Estimates for ideal, clean interfaces

cesium oxide (0001)/disilicon dinitride oxide (100) was studied in surrogate r2SCAN+rVV10, where its work of separation W_sep equals 1.11 J/m^2.
Within surrogate r2SCAN+rVV10, P4/mbm Hf3Si2(110) on Cmcm TaB(111) is found to have a work of separation W_sep of 4.52 J/m^2.
potassium(110)/YRh2(110) was studied in surrogate r2SCAN+rVV10, where its work of separation W_sep equals 1.14 J/m^2.
Within surrogate r2SCAN+rVV10, LiGa(111)/TaMoN(001) is found to have a work of separation W_sep of 1.34 J/m^2.